# Learned estimates of DFT results for real and hypothetical materials (not calculations)

Mo₁₆Ni₃₁Ru (space group Fmm2, No. 42) was studied in ML-r²SCAN, where its enthalpy of formation equals -0.03 eV per atom. Within ML-r²SCAN, Bi₃Pr₄TiV₂Zr₂ (space group P321, No. 150) is found to have an enthalpy of formation of -0.46 eV per atom.